Estimates, from a fitted model

For each compound: ML-estimated elastic stiffness constant C44 [GPa]; ML-estimated enthalpy of formation [eV/atom]; ML-estimated Debye characteristic temperature [kelvin]
In$_{2}$SnO$_{5}$ is 73 -1.9 423
Zn$_{0.15}$Cu$_{0.85}$CrFeO$_{4}$ is 78 -1.8 527
La0.94Gd0.06Ag is 21.1 -0.24 156
YHg$_{3}$PSO$_{10}$ is 24.6 -1.8 274
Mo$_{0.99}$N$_{0.01}$ is 109 -0.02 452
Na$_{10}$Y$_{3}$Cl$_{19}$ is 11.0 -2.3 241
BiAs0.98P0.02 is 25.3 -0.02 171
BaHSeF is 20.1 -2.2 202
NbB$_{12}$ is 268 -0.19 992
Sr$_{2}$Mn$_{5}$Hg$_{3}$O$_{15}$ is 60 -1.8 386
NdFeSbO is 43.0 -1.8 279
Ta$_{0.99}$V$_{0.01}$ is 80 -0.03 251
Gd$_{0.2}$Y$_{0.8}$ is 23.8 -0.08 213
Mo$_{0.6}$W$_{0.4}$O$_{3}$ is 46.5 -2.0 357
Sc$_{0.47}$Al$_{0.53}$N is 131 -1.8 764
LaNdO$_{3}$ is 58 -3.7 381
TaAg is 85 0.16 266
TiAs$_{0.03}$B$_{1.94}$ is 259 -1.1 1182
Tb$_{3}$YbTi$_{3}$CuO$_{13}$ is 82 -3.4 475
TiB$_{12}$ (Fm$\bar{3}$m) is 261 -0.23 1078
Mn2.43Fe0.47Mg0.0996Ca0.0204Al1.98Si3O12 is 95 -2.9 721
Eu0.9Zr0.1 is 16.1 -0.08 124
Zn$_{0.6}$Ir$_{0.4}$ is 61 -0.25 303
NiGeTe3 is 12.5 -0.19 185
Al$_{0.96}$Si$_{0.04}$ is 32.9 -0.07 449
Co$_{2}$Te$_{3}$ is 39.9 -0.20 249
NaCa$_{9}$As$_{3}$Br$_{10}$ is 17.0 -2.0 250
BaDy$_{6}$Ti$_{7}$S$_{24}$ is 38.0 -1.9 317
Ir$_{0.3}$Os$_{0.7}$ is 228 -0.02 450
Ta2.54Mn0.46 is 74 -0.03 276